monolayer SnSe2 on Pb(110) was studied in ML-r²SCAN+rVV10 with HSE06 band edges (remark: this method failed a lab check), where its n-SBH equals 0.1 eV.
monolayer h-BN on Co(10-10) was studied in ML-r²SCAN+rVV10 with HSE06 band edges (remark: this method failed a lab check), where its n-SBH equals 2.4 eV.
the Ru(10-11)/1L Bi2Se3 junction was studied in ML-r²SCAN+rVV10 with HSE06 band edges (remark: this method failed a lab check), where its n-SBH equals -0.5 eV.
Within ML-r²SCAN+rVV10 with HSE06 band edges, the NiTe2/1L MoS2 junction (remark: this method failed a lab check) is found to have an n-SBH of 0.5 eV.
the ZrC(100)/1L PdSe2 junction was studied in ML-r²SCAN+rVV10 with HSE06 band edges (remark: this method failed a lab check), where its n-SBH equals 0.9 eV.
the Nb(110)/1L GaS junction was studied in ML-r²SCAN+rVV10 with HSE06 band edges (remark: this method failed a lab check), where its n-SBH equals 1.5 eV.
the As(0001)/1L α-In2Se3 (octahedral In down) junction was studied in ML-r²SCAN+rVV10 with HSE06 band edges (remark: this method failed a lab check), where its n-SBH equals -0.3 eV.
the Bi(01-12)/1L α-In2Se3 (octahedral In down) junction was studied in ML-r²SCAN+rVV10 with HSE06 band edges (remark: this method failed a lab check), where its n-SBH equals -0.4 eV.
monolayer HfSe2 on Tl(10-10) was studied in ML-r²SCAN+rVV10 with HSE06 band edges (remark: this method failed a lab check), where its n-SBH equals 0.2 eV.
Within ML-r²SCAN+rVV10 with HSE06 band edges, monolayer MoSSe (Se side down) on Y(10-10) (remark: this method failed a lab check) is found to have an n-SBH of 0.7 eV.
Within ML-r²SCAN+rVV10 with HSE06 band edges, the Ni(100)/1L PdSe2 junction (remark: this method failed a lab check) is found to have an n-SBH of 1.0 eV.
Within ML-r²SCAN+rVV10 with HSE06 band edges, the Hf(10-10)/1L MoSSe (Se side down) junction (remark: this method failed a lab check) is found to have an n-SBH of 0.9 eV.
the Pb(100)/1L GaS junction was studied in ML-r²SCAN+rVV10 with HSE06 band edges (remark: this method failed a lab check), where its n-SBH equals 0.5 eV.
Within ML-r²SCAN+rVV10 with HSE06 band edges, the Zn(0001)/1L InSe junction (remark: this method failed a lab check) is found to have an n-SBH of 0.2 eV.
the HfN(100)/1L BiOBr junction was studied in ML-r²SCAN+rVV10 with HSE06 band edges (remark: this method failed a lab check), where its n-SBH equals -0.9 eV.
the In(001)/1L WSi2N4 junction was studied in ML-r²SCAN+rVV10 with HSE06 band edges (remark: this method failed a lab check), where its n-SBH equals 0.9 eV.
Within ML-r²SCAN+rVV10 with HSE06 band edges, monolayer MoSi2N4 on Ir(100) (remark: this method failed a lab check) is found to have an n-SBH of 1.3 eV.
monolayer BiOBr on TaN(100) was studied in ML-r²SCAN+rVV10 with HSE06 band edges (remark: this method failed a lab check), where its n-SBH equals -0.8 eV.
Within ML-r²SCAN+rVV10 with HSE06 band edges, the Al(110)/1L α-In2Se3 (tetrahedral In down) junction (remark: this method failed a lab check) is found to have an n-SBH of 0.2 eV.
Within ML-r²SCAN+rVV10 with HSE06 band edges, monolayer antimonene on AuAl2(111) (remark: this method failed a lab check) is found to have an n-SBH of 0.7 eV.
monolayer arsenene on Pb(111) was studied in ML-r²SCAN+rVV10 with HSE06 band edges (remark: this method failed a lab check), where its n-SBH equals 0.6 eV.
the CoSi2(110)/1L α-In2Se3 (tetrahedral In down) junction was studied in ML-r²SCAN+rVV10 with HSE06 band edges (remark: this method failed a lab check), where its n-SBH equals 0.4 eV.
monolayer InSe on Cu3Au(111) was studied in ML-r²SCAN+rVV10 with HSE06 band edges (remark: this method failed a lab check), where its n-SBH equals 0.3 eV.
the Ni(111)/1L MoSSe (S side down) junction was studied in ML-r²SCAN+rVV10 with HSE06 band edges (remark: this method failed a lab check), where its n-SBH equals 0.7 eV.
the Sb(0001)/1L BiOCl junction was studied in ML-r²SCAN+rVV10 with HSE06 band edges (remark: this method failed a lab check), where its n-SBH equals 0.0 eV.
Within ML-r²SCAN+rVV10 with HSE06 band edges, the As(01-12)/1L SnS junction (remark: this method failed a lab check) is found to have an n-SBH of 1.2 eV.
the W(100)/1L SnO junction was studied in ML-r²SCAN+rVV10 with HSE06 band edges (remark: this method failed a lab check), where its n-SBH equals 2.0 eV.
the NbC(100)/1L PdSe2 junction was studied in ML-r²SCAN+rVV10 with HSE06 band edges (remark: this method failed a lab check), where its n-SBH equals 0.7 eV.
the Ti(0001)/1L ZrNCl junction was studied in ML-r²SCAN+rVV10 with HSE06 band edges (remark: this method failed a lab check), where its n-SBH equals -0.2 eV.
the TiC(100)/1L PdSe2 junction was studied in ML-r²SCAN+rVV10 with HSE06 band edges (remark: this method failed a lab check), where its n-SBH equals 0.9 eV.
monolayer HfS2 on Au(110) was studied in ML-r²SCAN+rVV10 with HSE06 band edges (remark: this method failed a lab check), where its n-SBH equals 0.3 eV.
Within ML-r²SCAN+rVV10 with HSE06 band edges, the PtTe/1L WSi2N4 junction (remark: this method failed a lab check) is found to have an n-SBH of 1.7 eV.